Surrogate-model predictions

| Formula | Space group | Case | Functional | Remark | Result |
|---|---|---|---|---|---|
| GaN | P63mc | Nb interstitial with charge +2, wurtzite | surrogate HSE06 | - | diffusion barrier 1.57 eV |
| 2H-MoS2 | P63/mmc | complex of Si replacing a S atom and a Mo interstitial | estimated HSE06 | shallow levels aren't counted | +1/0 level, VBM-referenced 0.62 eV |
| ZnTe | F-43m | one F atom in place of a host Te atom and a vacancy left by a missing Te atom on neighbouring sites | ML-predicted HSE06 | - | binding energy (positive if they attract) (between neutral defects) 0.49 eV |
| monoclinic HfO2 | - | Cr_i defect adjacent to Cu at an interstitial site | ML-predicted HSE06 | - | binding energy (positive if they attract) (Cr_i(+3) + Cu_i(+2) → Cr_i–Cu_i(+5)) -0.94 eV |
| CuAu-type InGaAs2 | - | Mg in place of one In atom paired with a vacant In site, an ordered alloy | ML-HSE06 | shallow levels aren't counted | position of the 0/-2 level above the VBM 0.43 eV |
| wurtzite AlN | - | As on the N sublattice immediately neighbouring the Cr_i defect | ML-estimated HSE06 | shallow levels aren't counted | depth of the +3/+2 level below the CBM 4.9 eV |
| monoclinic ZrO2 | - | P on O's site next to Te on O's site | surrogate HSE06 | - | binding energy (positive if they attract) (between neutral defects) 0.97 eV |
| zinc-blende ZnSe | - | O_Se substitution next to a V_Zn vacancy | surrogate HSE06 | shallow levels aren't counted | ε(-1/-2) above the valence band maximum 0.78 eV |
| Al2O3 | C2/m | Ag interstitial with charge +2, θ-phase | surrogate HSE06 | - | energy barrier for diffusion (excluding formation) 0.38 eV |
| zinc-blende InP | F-43m | nearest-neighbor pair of a F_P substitution and substitutional Be on the In sublattice | ML-estimated HSE06 | - | energy gain upon Be_In(-1) + F_P(+2) → Be_In–F_P(+1) 1.13 eV |
| hexagonal La2O3 | - | zirconium replacing a lanthanum atom paired with a cobalt atom at an interstitial site | estimated HSE06 | shallow levels aren't counted | transition level above valence band (+3/+2) 2.31 eV |
| SiC | - | W_Si with a neighbouring V_Si in the -1 charge state, 4H | ML-predicted HSE06 | - | activation energy for migration 4.02 eV |
| silicon | - | substitutional P on the Si sublattice paired with a H atom at an interstitial site | estimated HSE06 | - | charge-conserving binding energy for P_Si(+1) + H_i(-1) → P_Si–H_i(0) 0.95 eV |
| ZB GaAs | - | nearest-neighbor pair of a Zr atom occupying a Ga site and In on the Ga site | ML-HSE06 | - | binding energy (positive if they attract) (between neutral defects) 0 eV |
| zinc-blende SiGe | - | Y occupying one Si site and a single P atom replacing Si on neighbouring sites, an ordered alloy | surrogate HSE06 | - | complex binding energy for total charge +1 0.23 eV |
| bixbyite Y2O3 | - | complex of a Cd_Y substitution and Nb substituting for Y | ML-HSE06 | shallow levels aren't counted | thermodynamic -1/-3 level above the valence band 5.38 eV |
| β-Ga2O3 | - | As_O-Fe_Ga pair | ML-HSE06 | shallow levels aren't counted | thermodynamic charge transition level (+2/+1) from the valence band 1.78 eV |
| rock-salt MgO | - | complex of an extra Cu atom between lattice sites and substitutional B on the Mg site at nearest-neighbour separation | surrogate HSE06 | shallow levels aren't counted | transition level above valence band (+2/0) 4.59 eV |
| 2H-WSe2 | - | complex of the Mg-on-W substitution and an interstitial F atom at nearest-neighbour separation | surrogate HSE06 | shallow levels aren't counted | energy of the 0/-1 transition above the valence band top 0.13 eV |
| β-Si3N4 | P63/m | C_N-Ca_Si pair | surrogate HSE06 | shallow levels aren't counted | 0/-1 ionization level above the VBM 1.59 eV |
| bixbyite In2O3 | Ia-3 | nearest-neighbour pair of substitutional N on the O site and S substituting for O | surrogate HSE06 | shallow levels aren't counted | +5/+3 level relative to the VBM 0.46 eV |
| GaP | - | P-site N with an adjacent P vacancy [-1], zinc-blende | ML-estimated r2SCAN | - | migration enthalpy 2.67 eV |
| C | Fd-3m | Ga on C's site next to interstitial vanadium (V, which isn't a vacancy) | ML-predicted HSE06 | shallow levels aren't counted | (2+/+) defect level above the top of the valence band 0.09 eV |
| GaSb | - | P interstitial [+1], zinc-blende | ML-estimated r2SCAN | - | migration energy 0.53 eV |
| α-quartz SiO2 | - | As on Si's site next to P on O's site | ML-estimated HSE06 | shallow levels aren't counted | +2/+1 ionization level above the VBM 1.57 eV |
| cubic BAs | F-43m | Mo on B's site next to interstitial Fe | surrogate HSE06 | shallow levels aren't counted | thermodynamic charge transition level (+1/0) from the valence band 1.05 eV |
| cubic Sc2O3 | Ia-3 | complex of K at a Sc site and Mn on the Sc site | ML-estimated HSE06 | shallow levels aren't counted | E_C − ε(-2/-3) 2.01 eV |
| zinc-blende ZnS | F-43m | complex of Ga at a site normally held by Zn and the Ta-on-Zn substitution at nearest-neighbour separation | estimated HSE06 | - | binding energy (positive if they attract) (Fermi level at the valence band's top) -0.29 eV |
| tetragonal SrTiO3 | - | C substituting for Sr as a nearest neighbour of N at an interstitial site | ML-HSE06 | - | binding energy (attraction positive) for C_Sr(+2) + N_i(-1) → C_Sr–N_i(+1) 1.93 eV |
| orthorhombic YF3 | - | Au_int [-1] | ML-estimated r2SCAN | - | activation energy for migration 0.92 eV |
| HfZrO4 | Pc | nearest-neighbour pair of O at an interstitial site and the La_Hf substitutional defect, an ordered alloy | surrogate HSE06 | - | binding energy of the complex formed via La_Hf(-1) + O_i(+2) → La_Hf–O_i(+1) 0.95 eV |
| anatase TiO2 | - | nearest-neighbor pair of Li at a Ti site and F at an O site | ML-HSE06 | shallow levels aren't counted | transition level above valence band (+1/0) 1.19 eV |